Machine-learning estimates, not calculations

a β-Ta2N(10-10)/orthorhombic HfSi2(001) stack was studied in ML-r²SCAN+rVV10, where its separation work equals 3.3 J/m^2.
Fm-3m Pt(110) on F-43m GaN(110) was studied in ML-r²SCAN+rVV10 (remark: this method failed a lab check: work of separation), where its separation work equals 2.6 J/m^2.
an orthorhombic YGe(001)/cubic FeCo(110) stack was studied in ML-r²SCAN+rVV10, where its separation work equals 2.6 J/m^2.
an orthorhombic Sb2S3(101)/orthorhombic MoO3(100) stack was studied in ML-r²SCAN+rVV10, where its separation work equals 0.2 J/m^2.
a cubic GaP(110)/tetragonal AlGaAs2(100) [zincblende (110)] stack was studied in ML-r²SCAN+rVV10, where its separation work equals 2.1 J/m^2.
a cubic NbC(100)/cubic MgPd(110) stack was studied in ML-r²SCAN+rVV10, where its separation work equals 1.9 J/m^2.
Within ML-r²SCAN+rVV10, P-62m TaN(10-10) on Pm-3m NdB6(111) is found to have a separation work of 3.3 J/m^2.
Within ML-r²SCAN+rVV10, Fd-3m Fe3O4(100) on Fm-3m SrS(100) (remark: this method failed a lab check: work of separation) is found to have a separation work of 0.9 J/m^2.
a hexagonal Ti2InN(0001)/orthorhombic CaSO4(001) stack was studied in ML-r²SCAN+rVV10 (remark: this method failed a lab check: work of separation), where its separation work equals 0.9 J/m^2.
P21/m ZrTe3(10-1) on Pm-3m ScPt(110) was studied in ML-r²SCAN+rVV10, where its separation work equals 1.7 J/m^2.
a fcc Rh(111)/rock-salt NaH(100) stack was studied in ML-r²SCAN+rVV10 (remark: this method failed a lab check: work of separation), where its separation work equals 1.3 J/m^2.
Within ML-r²SCAN+rVV10, a tetragonal CdGeAs2(101)/orthorhombic TlI(010) stack is found to have a separation work of 0.3 J/m^2.
the Sr(001)/TaN-terminated TaN(0001) (ε-TaN type) interface was studied in ML-r²SCAN+rVV10 (remark: this method has passed no lab check, and failed one on pairs that react), where its ideal work of separation (W_sep) equals 2.5 J/m^2.
a hexagonal Tb(0001)/hcp Os(0001) stack was studied in ML-r²SCAN+rVV10, where its separation work equals 4.2 J/m^2.
an anti-ThCr2Si2-type Gd2BiO2(001)/cubic LaP(100) stack was studied in ML-r²SCAN+rVV10 (remark: this method failed a lab check: work of separation), where its separation work equals 1.6 J/m^2.
a hexagonal YB2(11-20)/cubic SnTe(111) stack was studied in ML-r²SCAN+rVV10 (remark: this method failed a lab check: work of separation), where its separation work equals 1.6 J/m^2.
P63/mcm Zr5Ge3(10-10) on Pm-3m BaSnO3(110) was studied in ML-r²SCAN+rVV10 (remark: this method failed a lab check: work of separation), where its separation work equals 3.5 J/m^2.
a tetragonal TeO2(110)/tetragonal BaTe3(100) stack was studied in ML-r²SCAN+rVV10, where its separation work equals 0.5 J/m^2.
Within ML-r²SCAN+rVV10, a cubic ZrRu(110)/orthorhombic Ba2ZnAs2(010) stack (remark: this method failed a lab check: work of separation) is found to have a separation work of 1.5 J/m^2.
Within ML-r²SCAN+rVV10, a cubic LaPt2(110)/tetragonal CdZnTe2(100) [zincblende (110)] stack (remark: this method failed a lab check: work of separation) is found to have a separation work of 1.2 J/m^2.
Within ML-r²SCAN+rVV10, a tetragonal WSi2(001)/cubic CaO(100) stack (remark: this method failed a lab check: work of separation) is found to have a separation work of 0.8 J/m^2.
Within ML-r²SCAN+rVV10, a half-Heusler YPtSb(110)/cubic Ag2O(100) stack is found to have a separation work of 2.9 J/m^2.
a tetragonal FePt(100)/C15 ZrW2(110) stack was studied in ML-r²SCAN+rVV10, where its separation work equals 5.9 J/m^2.
Within ML-r²SCAN+rVV10, Fm-3m KH(100) on Pnma YScO3(001) is found to have a separation work of 0.6 J/m^2.